Rough figures, taken from calculations and perturbed at random

## HfO2 in Pca21, F in place of one O atom next to a vacancy on the O site
approximate HSE06 results
ε(+1/0) referenced to the valence band edge: 4.86 eV